# Values estimated by a neural network for materials that may not exist (not calculations)

ML-r2SCAN+rVV10 with HSE06 band edges gives HfO$_{2}$(10$\bar{1}$) [P2$_{1}$/c] on K$_{3}$AuO(110) [Pm$\bar{3}$m] a valence offset (film less substrate) of -2.0 eV.